Properties predicted by machine learning for real and hypothetical materials (not calculations):

With ML-DFT-r2SCAN, we obtain for a-Ni86Y14 (remark: a learned potential made the glass) a mass density of 8.10 g cm⁻³.
With ML-r2SCAN+rVV10, we obtain for melt-quenched amorphous Na0.53La0.29Ga0.18O0.97 (remark: a learned potential made the glass) a mass density of 4.56 g cm⁻³.
With ML-r2SCAN+rVV10, we obtain for melt-quenched amorphous Ga29Ge19Sb32Si20 (remark: a learned potential made the glass) a mass density of 5.28 g cm⁻³.
With ML-r2SCAN+rVV10, we obtain for melt-quenched amorphous Si0.64La0.3B0.06OxNy (N/(N+O) = 0.35) (remark: a learned potential made the glass) a mass density of 4.03 g cm⁻³.
Calculations on melt-quenched amorphous Hf0.88Al0.08Si0.04O1.96 with ML-r2SCAN+rVV10 (remark: a learned potential made the glass) yield a mass density of 8.85 g cm⁻³.
With ML-r2SCAN+rVV10, we obtain for melt-quenched amorphous Al32S56Se12 (remark: a learned potential made the glass) a mass density of 2.74 g cm⁻³.
Calculations on melt-quenched amorphous Ca0.51Si0.49O1.49 with ML-r2SCAN+rVV10 (remark: a learned potential made the glass) yield a mass density of 2.81 g cm⁻³.
With ML-r2SCAN+rVV10, we obtain for melt-quenched amorphous Ta0.78Ga0.2Bi0.02O2.28 (remark: a learned potential made the glass) a mass density of 7.11 g cm⁻³.